Output of a DFT surrogate (not calculations):

According to an ML model of the study of a defect (r2SCAN, against HSE06's band edges), Hf(La) in Pd2La2O7 [Fd-3m] (remark: further charges may be stable) has a ΔE_f of the defect at midgap under optimal growth conditions for its formation of 0.67 eV. At the ML-r2SCAN with HSE06 band edges level, P on O's site in Y4Hf3O12 [P-1] (in the growth that favours it most) (remark: further charges may be stable) shows a formation energy for E_F in the middle of the band gap of 2.97 eV. At the ML-r2SCAN+rVV10 with HSE06 band edges level, As(Se) in BaSe (barium selenide) [P6_3mc] (under the most favorable growth conditions for the defect) (remark: further charges may be stable) shows a formation energy for E_F in the middle of the band gap of 0.98 eV. At the ML-r2SCAN with HSE06 band edges level, O on F's site in BaY2Pu2O7F2 [P-1] (in the growth that favours it most) (remark: further charges may be stable) shows a formation energy for E_F in the middle of the band gap of -0.03 eV. At the ML-r2SCAN+rVV10 with HSE06 band edges level, F(Te) in ScBiRb2Te4 [P2/m] (under the most favorable growth conditions for the defect) (remark: further charges may be stable) shows a formation energy for E_F in the middle of the band gap of 1.30 eV. According to ML-r2SCAN with HSE06 band edges, Fe(Zn) in ordered ZnTe0.125Se0.875 [F-43m] (under the most favorable growth conditions for the defect) (remark: further charges may be stable) has a formation energy for E_F in the middle of the band gap of 0.31 eV. According to ML-r2SCAN with HSE06 band edges, H(i) in SnGa4S7 [Pmn2_1] (under the most favorable growth conditions for the defect) (remark: further charges may be stable) has a formation energy for E_F in the middle of the band gap of 1.33 eV. At the ML-r2SCAN with HSE06 band edges level, Tb(Ca) in Ti2CaO5 [Pbam] (under the most favorable growth conditions for the defect) (remark: further charges may be stable) shows a formation energy for E_F in the middle of the band gap of -1.84 eV. At the ML-r2SCAN+rVV10 with HSE06 band edges level, P(Te) in HgAg2GeTe2S2 [C2] (under the most favorable growth conditions for the defect) (remark: further charges may be stable) shows a formation energy for E_F in the middle of the band gap of 0.89 eV. At the ML-r2SCAN+rVV10 with HSE06 band edges level, Vac(In) in InBa3As3 [Pnma] (under the most favorable growth conditions for the defect) (remark: further charges may be stable) shows a formation energy for E_F in the middle of the band gap of 1.63 eV. According to ML-r2SCAN with HSE06 band edges, S(Cd) in CdS (cadmium sulfide) [R3m] (under the most favorable growth conditions for the defect) (remark: further charges may be stable) has a formation energy for E_F in the middle of the band gap of 2.15 eV. At the ML-r2SCAN+rVV10 with HSE06 band edges level, Si vacancy in Be2SiSe4 [I-42m] (in the growth that favours it most) (remark: further charges may be stable) shows a formation energy for E_F in the middle of the band gap of 2.24 eV. At the ML-r2SCAN with HSE06 band edges level, Cl on O's site in RbTmO2 [R-3m] (in the growth that favours it most) (remark: further charges may be stable) shows a formation energy for E_F in the middle of the band gap of 2.13 eV. At the ML-r2SCAN with HSE06 band edges level, F(O) in Y3O4F [P-1] (under the most favorable growth conditions for the defect) (remark: further charges may be stable) shows a formation energy for E_F in the middle of the band gap of -1.40 eV. At the ML model of the study of a defect (r2SCAN+rVV10, against HSE06's band edges) level, Cr on Si's site in CaMgInSiSb [P3m1] (remark: further charges may be stable) shows a ΔE_f of the defect at midgap under optimal growth conditions for its formation of 1.29 eV. At the ML-r2SCAN with HSE06 band edges level, interstitial O in C11H8O3 [P-1] (in the growth that favours it most) (remark: further charges may be stable) shows a formation energy for E_F in the middle of the band gap of 1.46 eV. According to ML-r2SCAN+rVV10 with HSE06 band edges, Dy on In's site in Be3ZnInAgS3O3 [P-1] (in the growth that favours it most) (remark: further charges may be stable) has a formation energy for E_F in the middle of the band gap of 1.17 eV. According to ML-r2SCAN with HSE06 band edges, O(i) in Zn5Ti5Te6O9 [P-3m1] (under the most favorable growth conditions for the defect) (remark: further charges may be stable) has a formation energy for E_F in the middle of the band gap of 1.48 eV. According to ML-r2SCAN+rVV10 with HSE06 band edges, Vac(Se) in ScSbSe3 [R-3] (under the most favorable growth conditions for the defect) (remark: further charges may be stable) has a formation energy for E_F in the middle of the band gap of 1.92 eV. At the ML-r2SCAN+rVV10 with HSE06 band edges level, Se vacancy in Zn4Cd3Hg2Se3S6 [Imm2] (in the growth that favours it most) (remark: further charges may be stable) shows a formation energy for E_F in the middle of the band gap of 1.49 eV. According to ML-r2SCAN with HSE06 band edges, N(O) in Ba3(AsO4)2 (barium arsenate) [R-3m] (under the most favorable growth conditions for the defect) (remark: further charges may be stable) has a formation energy for E_F in the middle of the band gap of 2.75 eV. According to ML-r2SCAN with HSE06 band edges, Ca(Er) in zircon-type erbium phosphate (under the most favorable growth conditions for the defect) (remark: further charges may be stable) has a formation energy for E_F in the middle of the band gap of -1.20 eV. At the ML-r2SCAN with HSE06 band edges level, a sulfur-for-technetium substitution in HTcO₄ [I4₁/a, tetragonal] (optimal growth conditions for forming the defect) (remark: further charges may be stable) shows a formation energy for E_F in the middle of the band gap of 1.91 eV. According to ML-r2SCAN with HSE06 band edges, H(i) in LaSb3O9 [Cmcm] (under the most favorable growth conditions for the defect) (remark: further charges may be stable) has a formation energy for E_F in the middle of the band gap of -0.46 eV.